Machine-learning estimates, not calculations

LaGa2(0001)/NbP(103) | surrogate r2SCAN+rVV10 | work of separation (WoS) 2.64 J m-2